Properties predicted by machine learning for real and hypothetical materials

We ran ML-r2SCAN meta-GGA on a-Zr61Ca24Ti15 (remark: a learned potential made the glass) and found that its density is 4.6 g/cm³.

We ran ML-r2SCAN+rVV10 on a-Ge12Si24Sn64 (remark: a learned potential made the glass) and found that its density is 5.5 g/cm³.

We ran ML-r2SCAN+rVV10 on melt-quenched amorphous Si0.58Zr0.42O1.607N0.262 (remark: a learned potential made the glass) and found that its density is 3.7 g/cm³.

When amorphous Ge23Ga60S17 is calculated with ML-r2SCAN+rVV10 (remark: a learned potential made the glass), the density is 4.9 g/cm³.